All results below come from a machine-learned surrogate that estimates what the named method would give; none is a calculation or measurement. Some random noise has been added.

Within surrogate HSE06 hybrid DFT, the pair binding energy (positive if bound) for neutral pair from neutral constituents for Al on Ge's site next to vanadium on Ge's site in zinc-blende SiGe (F-43m, an ordered alloy) comes to 1.02 eV.
According to surrogate HSE06 hybrid DFT, the binding energy Eb (> 0 is attractive) for neutral defects for As_Ge–Alᵢ in zinc-blende SiGe (#216, ordered alloy) equals 0.5 eV.
The surrogate HSE06 hybrid DFT data give the binding energy for neutral pair from neutral constituents (positive means attraction) for the (Ru_i + Sc_Si) complex in Si as 1.9 eV.
With the surrogate HSE06 hybrid DFT functional, the E$_{bind}$ (energy released on pairing) for neutral defects for Cr on Ge's site next to interstitial Nb in diamond-cubic Ge (Fd-3m) works out to 2.8 eV.
Method: surrogate HSE06 hybrid DFT; property: trap binding energy (last interstitial only, all species neutral, positive if trapped); structure: a vacancy whose nearest neighbours include three Mg in diamond-cubic germanium (Fd-3m, #227) after capturing the Li interstitial; value: 1.22 eV.
The surrogate HSE06 hybrid DFT number for the total complex binding energy (summed formation energies of the neutral constituents minus that of the neutral cluster) of a vacant site bordered by two Ga and one Al in substitutional positions in diamond-cubic Ge (Fd-3m) is about 1.43 eV.
With the surrogate HSE06 hybrid DFT functional, the association energy for neutral pair from neutral constituents (energy released on pairing) for Sn on Ge's site next to interstitial Pd in diamond-cubic Ge (Fd-3m) works out to -0.21 eV.
The surrogate HSE06 hybrid DFT value of the complex binding energy for neutral defects (> 0 is attractive) for a substitutional In impurity adjacent to a substitutional N impurity in diamond-cubic germanium (No. 227) is about 1.62 eV.
The value we adopt for the surrogate HSE06 hybrid DFT stepwise interstitial binding energy of the defect in diamond-cubic germanium (No. 227) made by adding an extra Ta atom between lattice sites to the vacancy-dopant cluster Si3V (remark: all defects neutral) is about 3.5 eV.
For the defect in α-Ge made by adding a single S interstitial to the dopant-decorated vacancy AlV (remark: all defects neutral), the surrogate HSE06 hybrid DFT stepwise interstitial binding energy is about 3.51 eV.
If surrogate HSE06 hybrid DFT is used for a complex of one vacancy and two Sb and two Zn on adjoining lattice sites in silicon-I, the resulting total neutral-cluster binding energy is 7.2 eV.
Method: surrogate HSE06 hybrid DFT; property: binding energy (positive if they attract) (between neutral defects); structure: a pair made of the copper interstitial and substitutional silver in Si-I; value: 1.1 eV.
The surrogate HSE06 hybrid DFT number for the interstitial binding energy (relative to the existing neutral cluster and a distant neutral interstitial, positive if bound) of Si containing the Cl interstitial attached to the dopant-decorated vacancy In2V is 3.7 eV.
